Estimated by a model fitted to DFT

* bixbyite In2O3, Be substituting for In with the Cl_i defect as its nearest neighbour: estimated HSE06 binding energy evaluated at the host's own trapped hole's level 0.2 eV
* LiTaO3 [R3c], vanadium migration by the interstitial mechanism, rhombohedral, charge 0: ML-HSE06 hybrid DFT migration barrier 1.48 eV
* cubic Sc2O3 [Ia-3], S occupying one O site as a nearest neighbour of La at a site normally held by Sc: surrogate HSE06 fixed-charge binding energy for La_Sc(0) + S_O(+4) → La_Sc–S_O(+4) 0.44 eV
* alpha-quartz SiO2, Fe_Si-V_Si complex: ML-predicted HSE06 binding energy (positive if they attract) (Fe_Si(-1) + v_Si(0) → Fe_Si–v_Si(-1)) 1.54 eV